Output of a DFT surrogate for materials that may not exist (not calculations)

At the ML-r2SCAN with HSE06 band edges level, a Ba antisite on the Ac site in BaAc2Nb2O9 (Cmc2_1) (in the growth that favours it most) (remark: further charges may be stable) shows a midgap formation energy of 0.36 eV.

According to ML-r2SCAN+rVV10, KNa2TlGeO4 (Ima2) has a ΔHf of -1.71 eV per atom.